Surrogate-model predictions (not first-principles results):

## single-layer MoSi2N4 contacted by graphite
ML-r2SCAN+rVV10 results
work of adhesion W_adh for rigid separation: 0.35 J m-2

## single-layer WSSe (S side down) contacted by Ru(10-11)
ML-r2SCAN+rVV10 results
work of adhesion W_adh for rigid separation: 1.58 J m-2

## single-layer SnS2 contacted by Ru(10-11)
ML-r2SCAN+rVV10 results
work of adhesion W_adh for rigid separation: 7.18 J m-2

## monolayer PbI2 on Ni(111)
ML-r2SCAN+rVV10 results
work of adhesion W_adh for rigid separation: 0.59 J m-2